Within ML-HSE, amorphous Si79Y21 oxynitride with 32% N (remark: a learned potential made the glass) is found to have a predicted energy gap including band tails of 4.59 eV.
Ga0.62Sr0.38O1.31 glass was studied in ML-HSE (remark: a learned potential made the glass), where its predicted energy gap including band tails equals 4.29 eV.
Within ML-r²SCAN, Mg0.49Al0.36Si0.15O1.33 glass (remark: a learned potential made the glass) is found to have a predicted energy gap including band tails of 3.86 eV.
Within ML-r²SCAN, scandium lanthanum oxynitride glass (Sc0.72La0.28O0.75N0.5) (remark: a learned potential made the glass) is found to have a predicted energy gap including band tails of 2.57 eV.
Within ML-r²SCAN, silicon lanthanum oxynitride glass (Si0.73La0.27O1.702N0.109) (remark: a learned potential made the glass) is found to have a predicted energy gap including band tails of 3.95 eV.
Within ML-HSE, amorphous Ir37Mg34Si29 oxide (remark: a learned potential made the glass) is found to have a predicted energy gap including band tails of 4.16 eV.
Y0.49Si0.29Mg0.22O1.54 glass was studied in ML-HSE (remark: a learned potential made the glass), where its predicted energy gap including band tails equals 5.35 eV.
Within ML-r²SCAN, Si0.72Sc0.19Y0.09O1.86 glass (remark: a learned potential made the glass) is found to have a predicted energy gap including band tails of 4.50 eV.
Within ML-HSE, amorphous Sb38Si19Se27S16 (remark: a learned potential made the glass) is found to have a predicted Eg (without band tails) of 1.81 eV.
Within ML-HSE, Ti0.52Si0.48Ox glass (remark: a learned potential made the glass) is found to have a predicted energy gap including band tails of 4.38 eV.
Within ML-r2SCAN+D3, Se0.78Ge0.13Ga0.05Si0.04 glass (remark: a learned potential made the glass) is found to have a predicted Eg (without band tails) of 1.66 eV.
Within ML-HSE, Se0.43Ge0.39Ga0.18 glass (remark: a learned potential made the glass) is found to have a predicted Eg (without band tails) of 1.83 eV.
Se0.57S0.25Ge0.11Si0.07 glass was studied in ML-HSE (remark: a learned potential made the glass), where its predicted Eg (without band tails) equals 2.60 eV.
amorphous As40Al38Ta12La10 oxide was studied in ML-HSE (remark: a learned potential made the glass), where its predicted energy gap including band tails equals 5.00 eV.
Within ML-r²SCAN, Ge0.73Ta0.27O2.13 glass (remark: a learned potential made the glass) is found to have a predicted energy gap including band tails of 3.87 eV.
amorphous Sb26Ga4Si5Te53Se12 was studied in ML-r2SCAN+D3 (remark: a learned potential made the glass), where its predicted Eg (without band tails) equals 1.11 eV.
Within ML-HSE, As0.37Te0.26Se0.26Sn0.11 glass (remark: a learned potential made the glass) is found to have a predicted Eg (without band tails) of 1.53 eV.
S0.41Ga0.27Sb0.2Ge0.12 glass was studied in ML-r2SCAN+D3 (remark: a learned potential made the glass), where its predicted Eg (without band tails) equals 1.57 eV.
Se0.62Ge0.23Ga0.15 glass was studied in ML-HSE (remark: a learned potential made the glass), where its predicted Eg (without band tails) equals 2.17 eV.
La0.42Al0.31Si0.23Ta0.04O1.66 glass was studied in ML-r²SCAN (remark: a learned potential made the glass), where its predicted energy gap including band tails equals 4.35 eV.
Within ML-r2SCAN+D3, amorphous Ge25As11Si7Se57 (remark: a learned potential made the glass) is found to have a predicted Eg (without band tails) of 1.67 eV.
Si0.65Al0.31Sc0.04O1.82 glass was studied in ML-r²SCAN (remark: a learned potential made the glass), where its predicted energy gap including band tails equals 4.54 eV.
Si0.54La0.24Mg0.22O1.66 glass was studied in ML-HSE (remark: a learned potential made the glass), where its predicted energy gap including band tails equals 5.69 eV.
Within ML-HSE, titanium silicon lanthanum oxynitride glass (Ti0.6Si0.34La0.06O1.09N0.587) (remark: a learned potential made the glass) is found to have a predicted energy gap including band tails of 2.98 eV.